# A fitted model's guesses for possibly hypothetical materials

Formula & Theory & Remark & VBO (first layer − the second layer) [eV] \\
\hline
GaAs$_{1-x}$Sb$_x$ (x = 0.8125)/Zn$_{0.1875}$Cd$_{0.3125}$Hg$_{0.5}$Se interface, strained to InP (001) & ML-HSE06+SOC & this method failed a lab check & 0.99 \\
In$_{0.4375}$Al$_{0.1875}$Ga$_{0.375}$P/AlAs$_{1-x}$P$_x$ (x = 0.5625) interface, strained to GaAs (001) & ML-HSE06+SOC & this method failed a lab check & 0.16 \\
In$_{0.4375}$Ga$_{0.5625}$As$_{0.75}$Sb$_{0.25}$/In$_{0.625}$Al$_{0.3125}$Ga$_{0.0625}$P interface, strained to InP (001) & ML-HSE06+SOC & this method failed a lab check & 0.78 \\
Hg0.4375Cd0.5625Te/Hg0.125Cd0.875Te on CdTe(001) & ML-HSE06+SOC & this method failed a lab check & 0.15 \\
Ge$_{1-x}$Sn$_x$ (x = 0.0625)/In$_x$Ga$_{1-x}$P (x = 0.5) interface, strained to GaAs (110) & ML-HSE06+SOC & this method failed a lab check & 1.14 \\
InP/In$_{0.9375}$Al$_{0.0625}$As$_{0.5}$P$_{0.5}$ interface, strained to InAs (110) & ML-HSE06+SOC & this method failed a lab check & -0.14 \\
Al$_x$Ga$_{1-x}$As (x = 0.1875)/Al$_x$Ga$_{1-x}$As (x = 0.4375) interface, strained to GaP (001) & ML-HSE06+SOC & this method failed a lab check & 0.15 \\
GaAs$_{1-x}$Sb$_x$ (x = 0.75)/Al$_x$Ga$_{1-x}$As (x = 0.5625) interface, strained to InAs$_{0.625}$P$_{0.375}$ (001) & ML-HSE06+SOC & this method failed a lab check & 0.56 \\
In$_{0.25}$Ga$_{0.75}$As$_{0.125}$Sb$_{0.875}$/AlAs$_{1-x}$Sb$_x$ (x = 0.875) interface, strained to InP (001) & ML-HSE06+SOC & this method failed a lab check & 0.55 \\
Si/Si0.375Ge0.625 on Ge(110) & ML-HSE06+SOC & this method failed a lab check & -0.33 \\
In$_{0.125}$Al$_{0.6875}$Ga$_{0.1875}$N/AlN interface, strained to GaN (0001) & ML-HSE06+SOC & this method failed a lab check & 0.16 \\
In$_{0.75}$Al$_{0.1875}$Ga$_{0.0625}$As/In$_{0.5}$Al$_{0.4375}$Ga$_{0.0625}$As$_{0.875}$Sb$_{0.125}$ interface, strained to InP (001) & ML-HSE06+SOC & this method failed a lab check & 0.00 \\